# Learned estimates of DFT results for possibly hypothetical materials

[ML-r2SCAN with HSE06 band edges] film of NbIr on O-terminated diamond(111) (remark: this method failed a lab check): hole barrier = 1.71 eV
[ML-r2SCAN meta-GGA] Co4Hf3La2C2I (I4/mmm, no. 139): interband ε2 (3 eV) = 12.6
[ML-r2SCAN+U] Ti4VHgO11 (Pna21, no. 33): largest spin moment within a sphere = 0.72 μB
[ML-r2SCAN meta-GGA] Ga4HgP4S (Cc, no. 9): vibrational free energy (600 K) = -123 meV/atom
[ML-r2SCAN+U] FeSiCl6 (P-1, no. 2): largest spin moment within a sphere = 3.64 μB
[ML-r2SCAN meta-GGA] Ba3H28WC34N8 (P1): gap slope with pressure = -51 meV/GPa
[ML-r2SCAN+rVV10] a-Al0.55Hf0.35Ba0.1O1.63 (remark: a learned potential made the glass): mean coordination of the cations = 5.47
[ML-r2SCAN+U] BiPrO3 (Pnma, no. 62): mean sound speed = 2.55 km/s